At the ML model of a dielectric-dependent hybrid + SOC level, an YLuO3/LaScO3 heterostructure, coherently strained to (001)-oriented NdGaO3 (remark: this method failed a lab check) shows an electron barrier from YLuO3 into LaScO3 of -0.59 eV.

At the ML model of a dielectric-dependent hybrid + SOC level, CaZr0.5Hf0.5O3/PbSnO3 on BaTi0.25Ge0.75O3(001) (remark: this method failed a lab check) shows an electron barrier from CaZr0.5Hf0.5O3 into PbSnO3 of -2.32 eV.

At the ML model of a dielectric-dependent hybrid + SOC level, a PbHfxTi1−xO3 (x = 0.25)/PbSnO3 heterostructure, coherently strained to (001)-oriented PrScO3 (remark: this method failed a lab check) shows an electron barrier from PbHf0.25Ti0.75O3 into PbSnO3 of 0.22 eV.

At the ML model of a dielectric-dependent hybrid + SOC level, β-Al0.5In0.25Ga1.25O3/β-Al0.75In0.25GaO3 on β-Al0.5Ga1.5O3(001) (remark: this method failed a lab check) shows an electron barrier from β-Al0.5In0.25Ga1.25O3 into β-Al0.75In0.25GaO3 of 0.25 eV.

According to an ML model of a dielectric-dependent hybrid + SOC, an AgNbO3/KNbO3 heterostructure, coherently strained to (001)-oriented CaTiO3 (remark: this method failed a lab check) has an electron barrier from AgNbO3 into KNbO3 of -0.06 eV.

According to an ML model of a dielectric-dependent hybrid + SOC, β-Al0.75In0.5Ga0.75O3/β-Al1.5In0.25Ga0.25O3 on β-In2O3(−201) (remark: this method failed a lab check) has an electron barrier from β-Al0.75In0.5Ga0.75O3 into β-Al1.5In0.25Ga0.25O3 of 0.52 eV.

According to an ML model of a dielectric-dependent hybrid + SOC, a β-(AlxGa1−x)2O3 (x = 0.75)/β-Ga2O3 heterostructure, coherently strained to (001)-oriented β-Al1.25Ga0.75O3 (remark: this method failed a lab check) has an electron barrier from β-Al1.5Ga0.5O3 into β-Ga2O3 of -1.43 eV.

According to an ML model of a dielectric-dependent hybrid + SOC, a NaSbO3/SrxPb1−xSnO3 (x = 0.5) heterostructure, coherently strained to (001)-oriented Ba0.5Pb0.5TiO3 (remark: this method failed a lab check) has an electron barrier from NaSbO3 into Sr0.5Pb0.5SnO3 of 1.65 eV.

According to an ML model of a dielectric-dependent hybrid + SOC, a Ca0.5Pb0.5Zr0.75Hf0.25O3/SrTixGe1−xO3 (x = 0.75) heterostructure, coherently strained to (001)-oriented PbTiO3 (remark: this method failed a lab check) has an electron barrier from Ca0.5Pb0.5Zr0.75Hf0.25O3 into SrTi0.75Ge0.25O3 of -1.73 eV.

At the ML model of a dielectric-dependent hybrid + SOC level, PbSnO3/SrTiO3 on LaScO3(001) (remark: this method failed a lab check) shows an electron barrier from PbSnO3 into SrTiO3 of -0.01 eV.

At the ML model of a dielectric-dependent hybrid + SOC level, a KSbO3/SrTiO3 heterostructure, coherently strained to (001)-oriented LaInO3 (remark: this method failed a lab check) shows an electron barrier from KSbO3 into SrTiO3 of 2.46 eV.

At the ML model of a dielectric-dependent hybrid + SOC level, a SrZrO3/LaAlxSc1−xO3 (x = 0.25) heterostructure, coherently strained to (001)-oriented KNbO3 (remark: this method failed a lab check) shows an electron barrier from SrZrO3 into LaAl0.25Sc0.75O3 of 0.94 eV.

According to an ML model of a dielectric-dependent hybrid + SOC, a ScAlO3/LaAlxSc1−xO3 (x = 0.75) heterostructure, coherently strained to (001)-oriented K0.5Ag0.5NbO3 (remark: this method failed a lab check) has an electron barrier from ScAlO3 into LaAl0.75Sc0.25O3 of -0.28 eV.

According to an ML model of a dielectric-dependent hybrid + SOC, a Ba0.5Sr0.5Hf0.25Sn0.75O3/BaxCa1−xTiO3 (x = 0.5) heterostructure, coherently strained to (001)-oriented SrZr0.75Hf0.25O3 (remark: this method failed a lab check) has an electron barrier from Ba0.5Sr0.5Hf0.25Sn0.75O3 into Ba0.5Ca0.5TiO3 of -0.88 eV.

At the ML model of a dielectric-dependent hybrid + SOC level, a BaTixGe1−xO3 (x = 0.5)/KTaO3 heterostructure, coherently strained to (001)-oriented K0.5Na0.5NbO3 (remark: this method failed a lab check) shows an electron barrier from BaTi0.5Ge0.5O3 into KTaO3 of -0.84 eV.

According to an ML model of a dielectric-dependent hybrid + SOC, β-Al0.75Y0.25GaO3/β-Al1.5In0.25Ga0.25O3 on β-Al0.25Ga1.75O3(010) (remark: this method failed a lab check) has an electron barrier from β-Al0.75Y0.25GaO3 into β-Al1.5In0.25Ga0.25O3 of -0.03 eV.

At the ML model of a dielectric-dependent hybrid + SOC level, KNbO3/SrZr0.25Ti0.75O3 on KTaO3(001) (remark: this method failed a lab check) shows an electron barrier from KNbO3 into SrZr0.25Ti0.75O3 of 0.72 eV.

According to an ML model of a dielectric-dependent hybrid + SOC, a NaTaO3/SrTiO3 heterostructure, coherently strained to (001)-oriented BaSnO3 (remark: this method failed a lab check) has an electron barrier from NaTaO3 into SrTiO3 of -0.30 eV.

At the ML model of a dielectric-dependent hybrid + SOC level, β-Al0.75Ga1.25O3/β-Al0.25In0.25Ga1.5O3 on β-Al0.25In0.25Ga1.5O3(001) (remark: this method failed a lab check) shows an electron barrier from β-Al0.75Ga1.25O3 into β-Al0.25In0.25Ga1.5O3 of -0.57 eV.

According to an ML model of a dielectric-dependent hybrid + SOC, β-AlIn0.5Ga0.5O3/β-Al1.5In0.5O3 on β-Al0.5In0.5GaO3(010) (remark: this method failed a lab check) has an electron barrier from β-AlIn0.5Ga0.5O3 into β-Al1.5In0.5O3 of 0.73 eV.

According to an ML model of a dielectric-dependent hybrid + SOC, a β-(AlxIn1−x)2O3 (x = 0.75)/β-Al0.5In0.25Ga1.25O3 heterostructure, coherently strained to (001)-oriented β-Al1.25Ga0.75O3 (remark: this method failed a lab check) has an electron barrier from β-Al1.5In0.5O3 into β-Al0.5In0.25Ga1.25O3 of -0.58 eV.

According to an ML model of a dielectric-dependent hybrid + SOC, a β-Al1.25In0.25Ga0.5O3/β-Al0.75In0.5Ga0.75O3 heterostructure, coherently strained to (−201)-oriented β-Ga2O3 (remark: this method failed a lab check) has an electron barrier from β-Al1.25In0.25Ga0.5O3 into β-Al0.75In0.5Ga0.75O3 of -0.56 eV.

According to an ML model of a dielectric-dependent hybrid + SOC, K0.5Na0.5NbO3/LaScO3 on KTa0.5Sb0.5O3(001) (remark: this method failed a lab check) has an electron barrier from K0.5Na0.5NbO3 into LaScO3 of 3.12 eV.

At the ML model of a dielectric-dependent hybrid + SOC level, BiAl0.75Sc0.25O3/SrHf0.25Sn0.75O3 on LaAl0.75Sc0.25O3(001) (remark: this method failed a lab check) shows an electron barrier from BiAl0.75Sc0.25O3 into SrHf0.25Sn0.75O3 of 1.06 eV.